Estimates for ideal, clean interfaces

Crystal; Theory; Remark; Work of separation [J/m²]
Ce(001) on Hf-ended HfB2(0001) (aluminium diboride structure); ML-predicted r2SCAN+rVV10; this method has passed no lab check, and failed one on pairs that react; 2.95
Cmcm HfTe5(010) on I4/mmm MoSi2(110); ML-predicted r2SCAN+rVV10; -; 0.9